Machine-learning estimates, not calculations

{"formula": "LaRu₂ (111) (Fd3̄m) on KMgF₃ (100) (Pm3̄m)", "xc": "ML-estimated r²SCAN+rVV10", "remark": "this method failed a lab check: work of separation", "work of separation [J/m²]": 0.63}
{"formula": "Ta₂Se (001) (P4/nmm) on Ni₃Sn₄ (201̄) (C2/m)", "xc": "ML-estimated r²SCAN+rVV10", "work of separation [J/m²]": 0.67}
{"formula": "NaYS₂ (0001) (R3̄m) on LaNbO₄ (221̄) (C2/c)", "xc": "ML-estimated r²SCAN+rVV10", "work of separation [J/m²]": 0.53}
{"formula": "Ru₅Si₃ (100) (Pbam) on Ni (100) (Fm3̄m)", "xc": "ML-estimated r²SCAN+rVV10", "work of separation [J/m²]": 4.47}
{"formula": "I4/mcm Mo5Si3(101) on P63/mmc Ta2GaC(0001)", "xc": "ML-estimated r²SCAN+rVV10", "work of separation [J/m²]": 4.87}
{"formula": "V(110) on MoO2(100) (tugarinovite structure)", "xc": "ML-estimated r²SCAN+rVV10", "remark": "this method has passed no lab check, and failed one on pairs that react", "work of separation [J/m²]": 3.95}
{"formula": "TiB₂ (101̄2) (P6/mmm) on CuRhO₂ (011̄2) (R3̄m)", "xc": "ML-estimated r²SCAN+rVV10", "remark": "this method failed a lab check: work of separation", "work of separation [J/m²]": 3.53}
{"formula": "SmRh (110) (Pm3̄m) on MgNb₂O₆ (010) (Pbcn)", "xc": "ML-estimated r²SCAN+rVV10", "remark": "this method failed a lab check: work of separation", "work of separation [J/m²]": 1.99}
{"formula": "Pm-3m VTc(110) on F-43m BeS(110)", "xc": "ML-estimated r²SCAN+rVV10", "remark": "this method failed a lab check: work of separation", "work of separation [J/m²]": 1.77}
{"formula": "Bi (0001) (R3̄m) on InSbS₃ (001) (Pnma)", "xc": "ML-estimated r²SCAN+rVV10", "remark": "this method failed a lab check: work of separation", "work of separation [J/m²]": 0.31}
{"formula": "TaB (111) (Cmcm) on ScSb (100) (Fm3̄m)", "xc": "ML-estimated r²SCAN+rVV10", "work of separation [J/m²]": 2.05}
{"formula": "YGe₃ (010) (Cmcm) on C (100) (Fd3̄m)", "xc": "ML-estimated r²SCAN+rVV10", "remark": "this method failed a lab check: work of separation", "work of separation [J/m²]": 4.66}
{"formula": "ZnS (110) (F4̄3m) on Sr₂B₂O₅ (001) (P2₁/c)", "xc": "ML-estimated r²SCAN+rVV10", "work of separation [J/m²]": 1.12}
{"formula": "Nb₃Sn (110) (Pm3̄n) on TiSi₂ (021) (Cmcm)", "xc": "ML-estimated r²SCAN+rVV10", "work of separation [J/m²]": 4.36}
{"formula": "Rh (001) in contact with YTaO₄ (1̄11)", "xc": "ML-estimated r²SCAN+rVV10", "remark": "this method failed a lab check: a work of adhesion's change between two substrates", "work of separation [J/m²]": 1.39}
{"formula": "YP (100) (Fm3̄m) on TaIr₃ (100) (Pm3̄m)", "xc": "ML-estimated r²SCAN+rVV10", "work of separation [J/m²]": 3.89}
{"formula": "LuPd (100) (Pm3̄m) on NiSb (0001) (P6₃/mmc)", "xc": "ML-estimated r²SCAN+rVV10", "work of separation [J/m²]": 3.92}
{"formula": "Ti (101̄0) (P6₃/mmc) on Co₂B (211) (I4/mcm)", "xc": "ML-estimated r²SCAN+rVV10", "work of separation [J/m²]": 5.3}
{"formula": "LaRh₂ (111) (Fd3̄m) on LaGaO₃ (110) (Pnma)", "xc": "ML-estimated r²SCAN+rVV10", "remark": "this method failed a lab check: work of separation", "work of separation [J/m²]": 2.25}
{"formula": "NbIr₃ (111) (Pm3̄m) on HfS₂ (0001) (P3̄m1)", "xc": "ML-estimated r²SCAN+rVV10", "remark": "this method failed a lab check: work of separation", "work of separation [J/m²]": 1.33}
{"formula": "Im-3m V(110) on P42/mnm ZnF2(100)", "xc": "ML-estimated r²SCAN+rVV10", "remark": "this method failed a lab check: work of separation", "work of separation [J/m²]": 2.68}
{"formula": "Cs₂PtCl₆ (111) (Fm3̄m) on CsO (010) (Immm)", "xc": "ML-estimated r²SCAN+rVV10", "work of separation [J/m²]": 0.5}
{"formula": "Nb₃B₄ (001) (Immm) on MgAg (100) (Pm3̄m)", "xc": "ML-estimated r²SCAN+rVV10", "work of separation [J/m²]": 3.49}
{"formula": "Ta₂Si (101) (I4/mcm) on Fe₃C (110) (Pnma)", "xc": "ML-estimated r²SCAN+rVV10", "work of separation [J/m²]": 3.95}